Estimates, from a fitted model

# ML-estimated low-frequency dielectric constant; ML-estimated high-frequency dielectric constant; ML-estimated Debye temperature θ_D [kelvins]
O0.05S0.95 (P3121), 5.7 4.6 190
Ce0.0015Lu0.9985FeO3, 26.7 5.3 450
Ca7TiCO11, 14.5 3.3 510
Ca3MnO4, 13.2 3.8 590
CrSiSO6, 6.3 3.0 550
LuCo2O4 (R-3m), 12.1 5.2 410
K3ErO3, 10.0 2.9 300
HoSbO4, 13.6 3.8 420
La2Zr2SiO9, 18.2 4.0 460
NiIrO3, 12.7 10 390
Tb2Tm3Nb3O15, 20.9 4.5 420
BaGeWO6, 15.6 3.7 340
cesium trifluorozincate, 8.3 2.2 270
ordered Ba2Al1.5Ga0.5O5, 12.7 3.1 380
Ca2O5Se, 9.1 2.9 410
Hf0.91Bi0.09O1.909 (Fm-3m), 35.1 4.8 410